Rough figures, taken from calculations and perturbed at random

{"formula": "baddeleyite-type HfO2", "case": "nearest-neighbor pair of a N_i interstitial and Ti substituting for Hf", "xc": "approximate HSE06", "remark": "Ti_Hf–N_i(+5) may not be converged; Ti_Hf–N_i can rearrange into a lower defect; N_i can rearrange into a lower defect", "binding energy of the +5 complex [eV]": 1.28}